amorphous Zn87Si13 oxynitride with 12% N by ML-r²SCAN+rVV10 (remark: a learned potential made the glass) -> density 5.02 g/cm³
amorphous zirconium hafnium magnesium tantalum oxide (Hf/(Zr+Hf+Mg+Ta) = 0.17, Mg/(Zr+Hf+Mg+Ta) = 0.07, Ta/(Zr+Hf+Mg+Ta) = 0.06) by ML-r²SCAN (remark: a learned potential made the glass) -> static dielectric constant 22.5
trigonal Ti3N [P-3m1], (01-13) facet by ML-GGA-PBEsol -> work function 3.94 eV
InxAl1−xN (x = 0.25)/In0.1875Al0.25Ga0.5625N interface on GaN(0001) by ML-HSE06 with spin–orbit coupling (remark: this method failed a lab check) -> hole barrier from the first layer into the second -0.20 eV
La3Ag5 [Fdd2], (012) surface by ML-r²SCAN -> adsorption energy of S by r2SCAN -3.38 eV
monoclinic FrLaSiTe4 [P21/m] by ML-r²SCAN+rVV10 -> hole mass 0.62 m_e
monoclinic Co2Al9 (001) on top of cubic BaSnO3 (100) by ML-r²SCAN+rVV10 (remark: this method failed a lab check) -> work of separation 3.07 J/m²
cubic NaAuSn2Cl6 [Pa-3], (100) facet by ML-r²SCAN -> ionization energy 7.35 eV
orthorhombic CaGa2O4 [Pnma], point defect H_i by an ML model of the study of a defect (r²SCAN, against HSE06's band edges) (remark: further charges may be stable) -> defect's formation energy in mid-gap, under the growth that favours it 0.82 eV
monolayer MoTe2 on Rh(111) by ML-r²SCAN+rVV10 -> unrelaxed work of separation 1.68 J/m²
tetragonal HfSnSbAs [P4/nmm] by ML-r²SCAN -> predicted band gap 0.00 eV
trigonal CsRb2Sc(PO4)2 [P-3m1], (01-11) facet, from the bulk band edges by ML-HSE -> ionization energy 6.24 eV
monoclinic Cs5BiHfO3 [P21/m], (001) facet by ML-r²SCAN+rVV10 -> surface energy 0.22 J/m²
orthorhombic ScGe (010)/cubic CaO (100) by ML-r²SCAN+rVV10 with HSE06 band edges (remark: this method failed a lab check) -> electron barrier 1.10 eV
orthorhombic BaCuScTe2Se [Cmcm], point defect Y_Ba by ML-DD-RSH-CAM (remark: further charges may be stable) -> transition level above valence band (+1/0) 1.17 eV
rhombohedral Zr8Pa2Bi6C12F9 [R3] by ML-r²SCAN -> predicted band gap 0.00 eV
cubic InGa7Sb8 [F-43m], point defect As_i by an ML model of the study of a defect (r²SCAN+rVV10, against HSE06's band edges) (remark: further charges may be stable) -> defect's formation energy in mid-gap, under the growth that favours it 2.87 eV
hexagonal Ba2Sr3In5As11Cl3 [P-6m2] by ML-r²SCAN+rVV10 -> predicted band gap 0.00 eV
tetragonal Ti2WO6 [I41/a] by ML-r²SCAN+U -> shear modulus 108 GPa
amorphous tantalum sodium oxide (Na/(Ta+Na) = 0.27) by ML-r²SCAN+rVV10 (remark: a learned potential made the glass) -> Young's modulus 76 GPa
β-silicon nitride-type Si3N4 (10−10)/Y (0001) interface by ML-r²SCAN+rVV10 with HSE06 band edges -> electron barrier 3.01 eV
orthorhombic CdSiAsP [I212121], point defect In_Si by ML-r²SCAN with HSE06 band edges (remark: further charges may be stable) -> transition level above valence band (0/-1) 0.04 eV
tetragonal Sc2ZrAu2 [P4/mbm] by ML-r²SCAN -> shear modulus 32.5 GPa
cubic BaO (100) on top of orthorhombic Si2CN4 (100) by ML-r²SCAN+rVV10 (remark: this method failed a lab check) -> work of separation 1.50 J/m²